- Mn4Sn8Ba5Se21 [I4/m]: ML-HSE06 hybrid DFT refraction index 3.14
- Ca2BaS3 [P-3m1]: ML-HSE06 hybrid DFT refraction index 2.11
- Ca2Sb2O7 [Cmcm]: ML-r2SCANh, of the electrons alone, at long wavelengths refraction index 1.88
- MgRaBaSbAs [Cmc2_1]: ML-HSE06 hybrid DFT refraction index 2.88
- MgSe2F12 [Pm]: ML-r2SCAN+U+rVV10 and HSE06 refraction index 1.429
- Nd2Se2O7 [I4_1/a]: ML-HSE06 hybrid DFT refraction index 1.90
- ScPmSiO5 [P4/nmm]: ML-r2SCANh, of the electrons alone, at long wavelengths refraction index 1.87
- ordered MgTe0.5Se0.5 [R3m]: ML-HSE06 hybrid DFT refraction index 2.16
- ReTlNaCl6 [P-31c]: ML-r2SCAN+rVV10 and HSE06 refraction index 1.82
- La3BO3N2 [Pnma]: ML-HSE06 hybrid DFT refraction index 2.24
- Mo2ZnO7 [P2_1/c]: ML-r2SCAN meta-GGA refraction index 1.81
- Sc6Zn4O12Se [I-43m]: ML-HSE06 hybrid DFT refraction index 2.00
- Ag2BaGeS4 [P-4m2]: ML-r2SCAN, of the electrons alone, at long wavelengths refraction index 2.44
- CuSmCaO3I [P4/nmm]: ML-r2SCAN and HSE06 refraction index 2.15
- ordered Na0.75Li0.25Sr3NbO6 [Imm2]: ML-r2SCAN meta-GGA refraction index 1.92
- Mn2HfO6 [P-31m]: ML-HSE06 hybrid DFT refraction index 2.46
- InBi6La17O36 [P1]: ML-r2SCAN meta-GGA refraction index 2.08
- Fe2TaY2NaO9 [P2]: ML-HSE06 hybrid DFT refraction index 2.13
- MnNiSm2O6 [P-1]: ML-HSE06 hybrid DFT refraction index 2.35
- TiSc2SrO6 [P4/mmm]: ML-HSE06 hybrid DFT refraction index 2.12
- SrHgMo2O8 [I-4m2]: ML-r2SCAN meta-GGA refraction index 1.92
- Ba2GeS5 [Cm]: ML-r2SCAN meta-GGA refraction index 2.22
- ScKSi2O6 [C2/c]: ML-r2SCAN, of the electrons alone, at long wavelengths refraction index 1.73
- HfK2SeS2 [Cmcm]: ML-HSE06 hybrid DFT refraction index 2.05